Neural-network predictions for materials that may not exist (not first-principles results):

With ML-r2SCAN+rVV10 with HSE06 band edges, we obtain for tetragonal strontium tungstate (101)/pyrochlore-type lanthanum zirconate (110) a valence band offset E_v(SrWO₄) − E_v(La₂Zr₂O₇) of -0.49 eV.
With ML-r2SCAN+rVV10, we obtain for a-Si-La-O (cation ratio Si:La = 88:12) (remark: a learned potential made the glass) an E of 64 GPa.